Estimated by a model fitted to DFT

Al(110) (Fm-3m)/MoSe$_2$(0001) (P6$_3$/mmc) interface by ML-predicted r2SCAN+rVV10 (remark: this method failed a lab check: work of separation) -> ideal work of separation 0.53 J/m²
WC(11-20) (P-6m2)/Ti$_5$Si$_3$(0001) (P6$_3$/mcm) interface by ML-predicted r2SCAN+rVV10 -> ideal work of separation 4.29 J/m²
Zr$_3$Te(100) (I-4)/LaCuOS(001) (P4/nmm) interface by ML-predicted r2SCAN+rVV10 (remark: this method failed a lab check: work of separation) -> ideal work of separation 3.03 J/m²
Pca21 ZrO2(100) on R-3 BaSnF6(10-10) by ML-predicted r2SCAN+rVV10 -> ideal work of separation 1.42 J/m²
Hf$_5$Al$_3$N(0001) (P6$_3$/mcm)/Ni$_3$Sn$_4$(20-1) (C2/m) interface by ML-predicted r2SCAN+rVV10 -> ideal work of separation 2.8 J/m²
Nb$_2$AlC(0001) (P6$_3$/mmc)/NiSi$_2$(110) (Fm-3m) interface by ML-predicted r2SCAN+rVV10 -> ideal work of separation 4.45 J/m²
NdZn(100) (Pm-3m)/LaAlO$_3$(10-14) (R-3c) interface by ML-predicted r2SCAN+rVV10 (remark: this method failed a lab check: work of separation) -> ideal work of separation 1.68 J/m²
TiSi$_2$(021) (Cmcm)/In(001) (I4/mmm) interface by ML-predicted r2SCAN+rVV10 -> ideal work of separation 1.42 J/m²
V(110) (Im-3m)/PbTe(100) (Fm-3m) interface by ML-predicted r2SCAN+rVV10 (remark: this method failed a lab check: work of separation) -> ideal work of separation 2.33 J/m²
Ni$_2$In$_3$(01-11) (P-3m1)/BaSrTi$_2$O$_6$(110) (I4mm) [perovskite (100)] interface by ML-predicted r2SCAN+rVV10 (remark: this method failed a lab check: work of separation) -> ideal work of separation 1.03 J/m²
P-3m1 HfS2(0001) on R-3m RbPrSe2(0001) by ML-predicted r2SCAN+rVV10 -> ideal work of separation 0.32 J/m²
MgAu(111) (Pm-3m)/NbIr$_3$(110) (Pm-3m) interface by ML-predicted r2SCAN+rVV10 -> ideal work of separation 3.82 J/m²
In(101)/LaGaO$_3$(010) stack by ML-predicted r2SCAN+rVV10 (remark: this method failed a lab check: a work of adhesion's change between two substrates) -> ideal work of separation 1.59 J/m²
WP$_2$(010) (Cmc2$_1$)/BaPd(010) (Cmcm) interface by ML-predicted r2SCAN+rVV10 -> ideal work of separation 1.48 J/m²
NbSi$_2$(10-10) (P6$_2$22)/RuGa$_2$(111) (Fddd) interface by ML-predicted r2SCAN+rVV10 (remark: this method failed a lab check: work of separation) -> ideal work of separation 3 J/m²
InGaSb$_2$(100) (P-4m2) [zincblende (110)]/Ba$_2$TiO$_4$(10-1) (P2$_1$/c) interface by ML-predicted r2SCAN+rVV10 -> ideal work of separation 0.87 J/m²
Al(111) (Fm-3m)/ZnO$_2$H$_2$(001) (P2$_1$2$_1$2$_1$) interface by ML-predicted r2SCAN+rVV10 (remark: this method failed a lab check: work of separation) -> ideal work of separation 1.27 J/m²
GaF$_3$(01-12) (R-3c)/PbBr$_2$(001) (Pnma) interface by ML-predicted r2SCAN+rVV10 -> ideal work of separation 0.32 J/m²
Pt(111)/LaOBr(001) stack by ML-predicted r2SCAN+rVV10 (remark: this method failed a lab check: a work of adhesion's change between two substrates) -> ideal work of separation 0.55 J/m²
Sc$_2$C(01-11) (P-3m1)/TiAl(110) (P4/mmm) interface by ML-predicted r2SCAN+rVV10 -> ideal work of separation 2.32 J/m²
Ir$_3$Si(001) (I4/mcm)/NdPt$_2$(100) (Fd-3m) interface by ML-predicted r2SCAN+rVV10 -> ideal work of separation 4.33 J/m²
Al$_2$O$_3$(100) (C2/m)/ThO$_2$(110) (Fm-3m) interface by ML-predicted r2SCAN+rVV10 -> ideal work of separation 1.2 J/m²
P6/mmm LaCu2(10-11) on Fm-3m LaH2(111) by ML-predicted r2SCAN+rVV10 -> ideal work of separation 1.33 J/m²
R-3m KDyS2(10-14) on F-43m ZnSe(110) by ML-predicted r2SCAN+rVV10 -> ideal work of separation 0.56 J/m²